Approximate values from a learned model (not first-principles results).

In₀.₀₆₂₅Ga₀.₉₃₇₅As₀.₁₂₅Sb₀.₈₇₅/AlSb₀.₇₅As₀.₂₅ heterojunction, pseudomorphic on GaAs(001); ML-HSE06 + spin-orbit coupling (remark: this method failed a lab check); electron barrier from the first layer into the second: -0.18 eV
hexagonal ZnHf₄N₃ (P6₃/mmc), V(N)× center, N-rich; ML-r2SCAN; defect formation energy: 3.60 eV
Cd₀.₃₇₅Hg₀.₆₂₅Te/Hg₀.₃₇₅Cd₀.₆₂₅S₀.₃₁₂₅Te₀.₆₈₇₅ heterojunction, pseudomorphic on CdTe(110); ML-HSE06 + spin-orbit coupling (remark: this method failed a lab check); electron barrier from the first layer into the second: -0.07 eV
AlGaN₂(0001) contacted by Ta₂Co; ML-r2SCAN; interface energy: 1.03 J/m²
Au, isolated Bi impurity; ML-r2SCAN; heat of solution from its element: 0.75 eV
cubic CaS(100) with a cubic La(100) overlayer; ML-r2SCAN+rVV10 with HSE06 band edges (remark: this method failed a lab check); electron barrier: 0.27 eV
CuPd(110) in contact with TeO₂(101); ML-r2SCAN+rVV10 with HSE06 band edges; electron barrier: 1.72 eV
BaCuGe3 (C2/m); ML-r2SCAN; plasma frequency: 3.80 eV
a-SiO₂/(Pb,La)Ox/a-HfO₂ (Pb:La = 75:25 in the interlayer); ML-r2SCAN (remark: a learned potential made the glass; this method failed a lab check; the HfO2 is largely crystalline); threshold shift: -0.849 V
monoclinic Ca₃Ti₂O₇ (P2/c); ML-r2SCAN; mean electron mass: 1.37 electron masses
tetragonal TeCoCrO₄ (P4₁22); ML-r2SCAN+U; shear modulus: 52 GPa
orthorhombic AgRhO₂ (Pmmm); ML-HSE06; estimated band gap: 1.18 eV
V3B4 (Immm), neutral B vacancy, B-rich; ML-r2SCAN; defect formation energy: 1.91 eV
Al0.1875Ga0.8125N/In0.1875Al0.8125N on AlN(0001); ML-HSE06 + spin-orbit coupling (remark: this method failed a lab check); hole barrier from the first layer into the second: 0.14 eV
Ca2In on ZnTe(001); ML-r2SCAN; interface energy: -1.75 J/m²
orthorhombic K₂CuO₂ (Immm), Hᵢ center; ML-r2SCAN with HSE06 band edges (remark: further charges may be stable); transition level above valence band (+1/0): 1.61 eV
orthorhombic CsY₂F₇ (Cmmm); ML-r2SCAN; mean electron mass: 0.67 electron masses
orthorhombic Cs₂PtPo₂ (Immm), Hᵢ center; ML-HSE06 (remark: further charges may be stable); transition level above valence band (+1/0): 0.62 eV
SrMg2Si2O7 (C2/c), (110) surface; ML-r2SCAN; surface energy: 1.02 J/m²
cubic Mn₂RhGa (F4̄3m); ML-r2SCAN; mean linear thermal expansion at 300 K: 14.1 ppm/K
monoclinic Ho₃NbB₇ (Pm); ML-r2SCAN; plasma frequency: 2.58 eV
Tc2SnW9O24 (Pnma); ML-r2SCAN+rVV10; mean electron mass: 4.0 electron masses
monoclinic Sr₂SiO₄ (P2₁/m); ML-r2SCAN; energy of formation: -3.24 eV per atom
rhombohedral Bi(0001) grown on orthorhombic Ag₂GeS₃(110); ML-r2SCAN+rVV10 (remark: this method failed a lab check); work of separation: 0.45 J/m²
tetragonal KBaTiTaO₆ (P4mm); ML-r2SCAN+rVV10; estimated band gap: 2.19 eV
largely disordered CaMo on top of a-ZrO₂, interfacial oxygen 4.5 nm⁻²; ML-r2SCAN (remark: a learned potential made the glass; this method failed a lab check); effective work function: 3.49 eV
tetragonal Ca₂Cu₃ZnGa₄ (P4̄m2); ML-r2SCAN; shear modulus: 30.9 GPa
melt-quenched amorphous Ge₀.₄₃As₀.₁₂Se₀.₄₅; ML-r2SCAN with HSE06's shift (remark: a learned potential made the glass; this method failed a lab check); estimated Tauc gap: 0.88 eV
tetragonal Mg₃Ga₃Cu₄Au₂ (I4̄m2); ML-r2SCAN; estimated band gap: 0.00 eV
(101̄1)-oriented hexagonal HfS₂ surface (P6/mmm); ML-RPBE; adsorption energy of C by RPBE: 4.07 eV
Pm-3m RuAl(100) on P42/mnm SnO2(100); ML-r2SCAN+rVV10 with HSE06 band edges (remark: this method failed a lab check); electron barrier: -0.19 eV
rhombohedral Al₄Si₃ (R3), V(Si)× center, Si-rich; ML-r2SCAN; defect formation energy: 1.82 eV